To the reader: each result here is what a machine-learned model estimates the named functional would give, not a calculation or measurement. Some random noise has been added.

This section concerns a single B atom replacing Ge at the interface of TaC on Ge(110) (remark: an idealized interface), whose segregation energy (energy change on moving the dopant from inside the semiconductor to its most stable interface site) in ML-r2SCAN is -0.3 eV.
Method: ML-HSE06; property: neutral binding energy (referenced to the two isolated neutral defects, positive if pairing is favoured); structure: one Bi atom in place of a host Ge atom and a single Si atom replacing O in adjacent positions in the rutile GeO2 lattice; value: 3.27 eV.
For Sb(0001) on Hf-ended HfB2(0001) (aluminium diboride structure) with 4.9e14 Cr atoms per square centimetre where the two meet (remark: this method has passed no lab check, and failed one on pairs that react), the interfacial work of separation (both surfaces relaxed, impurity retained by the one that binds it more strongly) at the ML-r2SCAN+rVV10 level of theory is about 2.6 J/m².
Method: ML-r2SCAN; property: relaxed separation work (lower of the values for leaving the impurity on the film or on the substrate); structure: Ir(001) deposited over a sheet density of 9.1e14 O atoms per cm² on ruthenium diboride-type RuB2(110) (remark: not checked against measurements); value: 0.93 J/m2.
Next is the Ta(110)/YF3(111) (β-YF3 structure) stack with O at a coverage of 0.88 ML between the layers (remark: not checked against measurements), where ML-r2SCAN puts the work of separation at 0.7 J/m2.
The separation energy per unit area (after relaxation, impurity kept on the side that minimizes the energy) obtained with ML-r2SCAN for Ag(111) bonded to rock salt-type TiN(110) with 5.3 atoms of C per square nanometre in between (remark: not checked against measurements) is 1.29 J/m2.
Checked the ML-HSE06 defect binding energy (pair and separate parts all uncharged, positive means bound) for the Zn_Si substitutional defect and the F_i defect in adjacent positions in the silicon lattice and got 1.6 eV.
With ML-r2SCAN, the film-substrate work of separation (including relaxation, with the impurity remaining on the surface where it is more stable) for the interface between Ru(0001) and rock salt-type MgO(110) containing 10.4 atoms of N per square nanometre (remark: not checked against measurements) is 0.8 J/m2.
If ML-HSE06 is used for the nearest-neighbour configuration of an extra W atom between lattice sites and an extra Ti atom between lattice sites in La2O3, the resulting defect binding energy (pair and separate parts all uncharged, positive means bound) is about 1.0 eV.
The short answer is that the ML-r2SCAN segregation energy (best interface site versus semiconductor bulk, negative values favour pile-up) for the amorphous PrYO3/Ge(001) interface with the Bi_Ge substitutional defect (remark: an idealized interface; a learned potential made the glass) is -1.9 eV.
Based on ML-r2SCAN+rVV10, the work of separation for Mg(0001) deposited over 7.3e14 atoms/cm² of Al on V-ended V3Si(001) (A15 structure) (remark: this method has passed no lab check, and failed one on pairs that react) is estimated at 2.1 J/m².
Entry for Te on a host lattice site at the buried interface of YS-covered Si(111) (remark: an idealized interface): ML-r2SCAN bulk-to-interface transfer energy (dopant energy at the best interface site minus that in the semiconductor) = -1.9 eV.
When a pair of adjacent defects in SiGe comprising a single B atom replacing Ge and Mn occupying one Ge site is treated with ML-HSE06, the binding energy (cost of moving the two defects far apart, all species neutral) is -0.06 eV.
In this work, the bulk-to-interface transfer energy (dopant energy at the best interface site minus that in the semiconductor) for one Zn atom in an interstitial position at an interface site in the Nb/SiGe(110) stack (remark: an idealized interface) at the ML-r2SCAN level is about -2.9 eV.
For a system consisting of the nearest-neighbour pair of an extra C atom between lattice sites and one C atom in an interstitial position in C, the ML-HSE06 defect-pair binding energy (all species neutral, positive for attraction) is 3.1 eV.
